Surrogate-model predictions

- tetragonal CrO2(100) on tetragonal TiAl(110): ML-estimated r2SCAN+rVV10 work of separation per unit area 3.61 J m⁻²